Machine-learning estimates, not calculations

ML-predicted HSE06 predicts that substitutional Li on the Ga sublattice paired with Sr replacing a Ga atom in β-Ga2O3 has an energy gain upon Li_Ga(+1) + Sr_Ga(0) → Li_Ga–Sr_Ga(+1) of 1.88 eV.

surrogate HSE06 predicts that C on O's site next to interstitial Na in monoclinic ZrO2 (P21/c) has a pair binding energy (C_O(+6) + Na_i(+1) → C_O–Na_i(+7)) of -0.64 eV.